Machine-learning estimates, not calculations

formula	theory	remark	work of separation [J/m²]
orthorhombic Nb3B4(001) on tetragonal MgF2(100)	surrogate r²SCAN+rVV10	this method failed a lab check: work of separation	0.63
tetragonal TiAl3(101) on cubic YZn(110)	surrogate r²SCAN+rVV10	-	2.81
tetragonal YSi2(001) on cubic CaSe(100)	surrogate r²SCAN+rVV10	this method failed a lab check: work of separation	0.52
cubic ZnTe(111)B on cubic Mg2Ge(111)	surrogate r²SCAN+rVV10	-	1
orthorhombic Ir3Si4(100) on tetragonal TiAl3(001)	surrogate r²SCAN+rVV10	-	3.56
α-Co2Si(100) on orthorhombic Rb2ZnCl4(001)	surrogate r²SCAN+rVV10	this method failed a lab check: work of separation	0.67
P63/mmc VP(10-10) on Pm-3m TiRu(110)	surrogate r²SCAN+rVV10	-	3.81
trigonal Ti6O(10-10) on pyroxene-type BiGaO3(100)	surrogate r²SCAN+rVV10	this method failed a lab check: work of separation	4.42
TaN(10-11) (P-6m2) on orthorhombic AlGaN2(010) [wurtzite (10-10)]	surrogate r²SCAN+rVV10	this method failed a lab check: work of separation	3.01
P-6m2 LiPd(0001) on P63/mmc MoS2(0001)	surrogate r²SCAN+rVV10	this method failed a lab check: work of separation	1.68
L12 Ni3Si(110) on trigonal HfS2(0001)	surrogate r²SCAN+rVV10	this method failed a lab check: work of separation	1.72
body-centered cubic Li(110) on tetragonal Zr2Si(001)	surrogate r²SCAN+rVV10	-	1.89